compound  space group  functional  bulk elastic modulus [GPa]
CaPt8Zn23  P4/mmm  ML-DFT-r2SCAN  129
Ti5NbIn6  Immm, orthorhombic  ML-DFT-r2SCAN  104
LaMg3InAs4  P3m1, trigonal  ML-r²SCAN+rVV10  58
RbSr2VMoO8  C2/c  ML-DFT-r2SCAN  48.8
H15PtC22N  P-1  ML-r²SCAN+rVV10  23.7
Ca4LaSc2IrO12  R3m, rhombohedral  ML-DFT-r2SCAN  144
Al3Ga5  Cmcm  ML-DFT-r2SCAN  72
RbSrSnTaO6  P4/nmm, tetragonal  ML-DFT-r2SCAN  177
Ca11CrMo12O48  Cmmm, orthorhombic  ML-r²SCAN+U  93
Na2AuBi  Cmcm, orthorhombic  ML-DFT-r2SCAN  25.5
Ca3Si3O8(OH)2  P-1, triclinic  ML-DFT-r2SCAN  87
LaAlN2  I-42d, tetragonal  ML-r²SCAN+rVV10  141
Mn21Ga3Ni5  P42/m, tetragonal  ML-DFT-r2SCAN  96
ScCu6O8Cl  Fm-3m, cubic  ML-r²SCAN+U  163
NaCeSe2  R-3m  ML-r²SCAN+rVV10  39.4
FePd6RuPt3Rh9  Pmma, orthorhombic  ML-DFT-r2SCAN  241
CsO(CH4N2)(CH4PO3N2)(CH5PO3N2)2(OH)2  P1, triclinic  ML-r²SCAN+rVV10  22.9
Ac7Ge3H8  P4/n, tetragonal  ML-DFT-r2SCAN  51.9
MgZn4In  F-43m, cubic  ML-DFT-r2SCAN  65
NiAlCrO4  P4122, tetragonal  ML-r²SCAN+U  216
SrLi2FeMo3P3O16  I-4m2  ML-r²SCAN+U  128
GaBH4  F-43m  ML-DFT-r2SCAN  19.8
ScNbSn5  P4/mmm, tetragonal  ML-DFT-r2SCAN  74
Al24RhAs7Se48  P1  ML-r²SCAN+rVV10  27.3